## ScZr$_2$P$_3$ (scandium zirconium phosphide) (space group Pnma, #62)
ML-r2SCAN results
heat of formation: -1.58 eV/atom

## Mn-Hf-Bi compound MnHfBi (space group P4/nmm, #129)
ML-r2SCAN results
heat of formation: -0.13 eV/atom